A fitted model's guesses for possibly hypothetical materials (not simulated directly):

ML-r2SCAN+rVV10 predicts that orthorhombic Ag3Sn (100) on top of hexagonal MoS2 (0001) (remark: this method failed a lab check) has a work of separation (WoS) of 0.47 J/m².
ML-r2SCAN gives YBi7Mo4O24 (No. 1) (for T = 300 K) an isotopically pure κph of 1.01 W m-1 K-1.